Estimated by a model fitted to DFT

crystal; symmetry; case; method; migration barrier [eV]
SiC; No. 216; vacancy-mediated Ca diffusion on the Si sublattice, 3C, neutral; ML-estimated DFT (r2SCAN); 5.15
CdTe; F-43m; Au migration by the interstitial mechanism, zinc-blende, charge -1; ML-estimated DFT (r2SCAN); 0.73
BN; No. 216; Pd diffusing interstitially, zinc-blende, neutral; ML-predicted hybrid DFT (HSE06); 1.46
CaF2; No. 225; Ge diffusing interstitially, fluorite-type, +4 charge state; surrogate hybrid DFT (HSE06); 2.38